Properties predicted by machine learning

[ML-r²SCAN] ScCd2In [R-3]: bulk modulus B = 67 GPa
[ML-r²SCAN] Sr6CuOs2O12 [Cm, No. 8]: bulk modulus B = 116 GPa
[ML-r²SCAN] CaZrPt2Ga2 [Immm]: bulk modulus B = 101 GPa
[ML-r²SCAN] Ba2CdIn [Fm-3m]: bulk modulus B = 24 GPa
[ML-r2SCAN+U] SrBiCdSbO6 [Pc, No. 7]: bulk modulus B = 128 GPa
[ML-r²SCAN] Y3CuAg [Cmcm, No. 63]: bulk modulus B = 61 GPa
[ML-r2SCAN+U] ZrMn4GeSe3O21 [P4_2nm, No. 102]: bulk modulus B = 159 GPa
[ML-r²SCAN] Tb5Ni12B5Rh8 [R3]: bulk modulus B = 181 GPa